formula & symmetry & case & theory & ionization potential [eV] \\
\hline
triclinic C$_{13}$H$_{10}$BrNO$_2$ (1 1 0) surface & #2 & from the bulk band edges & ML-r²SCAN & 5.61 \\
orthorhombic magnesium cobaltite (1 3 0) surface & #63 & from the bulk band edges & ML-HSE06 & 5.91 \\